Estimates, from a fitted model

For each compound: ML-estimated Debye characteristic temperature [kelvin]; ML-estimated highest optical mode frequency [cm⁻¹]; ML-estimated modulus of rigidity [GPa]; ML-estimated formation enthalpy [eV/atom]; ML-estimated thermal conductivity [W/(m K)]
SrCo2S3, 300 374 29.2 -1.08 2.30
RuBi2, 200 186 40.2 0.08 3.87
Ni0.85Nb0.8V1.2Se4, 260 304 38.4 -0.81 2.09
Fe3GeC2, 500 696 89 0.02 9.2
Hf4Mn2In3Ru6, 290 252 78 -0.50 12.6
cubic Ni2Sn (Fm-3m, cubic), 300 251 48.4 -0.22 30.6
Ni4Sb10.66Sn1.34, 240 222 40.4 -0.19 20.0
Nb6In7, 290 237 63 -0.13 14.8
Pr0.882Ce0.098Sb0.81Te1.21, 220 175 30.9 -1.34 4.03
EuFePO, 340 527 54 -1.87 4.10
HfFeTa, 270 279 70 -0.23 10.1
YCu2B2C, 460 1105 70 -0.36 20.5
KFe2Se2, 200 275 17.6 -0.69 1.41
BaIr2La2, 150 178 19.4 -0.54 5.1
Fe17S15, 330 361 40.3 -0.52 4.63
cubic ZrTaSn (Im-3m, cubic), 240 239 54 -0.47 12.6